Task: estimate the ML-HSE06+D3 result for Al4Bi2O9 [No. 11].
Answer: predicted bandgap 4.08 eV

Q: What does ML-DFT-HSE06 give for Bi2KNa5 [No. 156]?
A: The predicted bandgap is 0.16 eV.

Q: What does ML-DFT-HSE06 give for Ca2CoF11Pb [No. 162]?
A: The predicted bandgap is 4.41 eV.

Q: What does ML-DD-RSH-CAM with spin-orbit coupling give for Cd4Po2SSe [No. 121]?
A: The predicted bandgap is 0.74 eV.

Task: estimate the ML-DFT-HSE06 result for Fe3O5Rh [No. 62].
Answer: predicted bandgap 1.32 eV

Task: estimate the ML-DFT-HSE06 result for K2BeSiSe4 [I-4].
Answer: predicted bandgap 3.66 eV

Task: estimate the ML-G0W0 with spin-orbit coupling result for Mg2Nb2O7 [No. 12].
Answer: predicted bandgap 5.85 eV

Q: What does ML-DFT-HSE06 give for Be3Bi6CdLi15Sb2Sn5 [No. 123]?
A: The predicted bandgap is 0.00 eV.

Task: estimate the ML-G0W0 with spin-orbit coupling result for Sn2TeN2 [Cmc21].
Answer: predicted bandgap 1.22 eV

Task: estimate the ML-DFT-HSE06 result for La2O6S [No. 15].
Answer: predicted bandgap 6.76 eV

Task: estimate the ML-DFT-HSE06 result for C16H12Cu2HgI4N2S [No. 15].
Answer: predicted bandgap 2.27 eV

Task: estimate the ML-DFT-HSE06 result for Al4Sr3Zn2 [No. 216].
Answer: predicted bandgap 0.00 eV

Q: What does ML-DFT-HSE06 give for Ge3Ir2O24TiZr6 [No. 6]?
A: The predicted bandgap is 1.68 eV.

Task: estimate the ML-DFT-HSE06 result for C8H14O12Ca [No. 2].
Answer: predicted bandgap 4.44 eV

Q: What does an ML model of an optimally tuned hybrid with spin-orbit coupling give for AuHfO9PRa2Sn [No. 6]?
A: The predicted bandgap is 4.05 eV.

Q: What does ML-DD-r2SCANH with spin-orbit coupling give for Be2CuI10PdSc [No. 61]?
A: The predicted bandgap is 2.24 eV.